Estimates, from a fitted model

# ML-estimated Young's modulus [GPa]; ML-estimated shear modulus G [GPa]; ML-estimated volume per atom [Å³]
Au0.56Pt0.44 = 130 47.1 16.0
Al₁₂Fe₄Gd₅Ge₆Mg₅ = 140 58 18.0
CaLi₀.₅₇₄₁Ga₀.₀₄₉₉Ni₁.₂₆₆As₂ = 77 29.9 17.9
Zr₀.₀₄Ti₀.₉₆O₂ = 250 94 10.7
Fe₇Si₂ = 210 83 11.3
YCo₃.₆₉Cu₀.₃₁B = 200 77 12.5
Y2Sc2Ge2N = 160 63 19.7
Pb₃Ru₃VW₇ = 200 77 16.6
Ge₀.₉₉Pb₀.₀₁ = 110 47.2 23
Li0.03Mg1.97Sn0.08Ge0.92 = 100 43.8 22
Cl₂O₈Zn = 42 16.5 13.2
CaCd₃O₁₂Ti₄ = 220 87 11.3
Cu₂Ga₀.₀₄Ge₀.₉₆Se₃ = 56 22.1 22
AlCoFe₂Ni₂V = 190 71 12.0
Al₅CoNi₄ = 200 79 12.0
MoNbZr = 130 46.4 18.9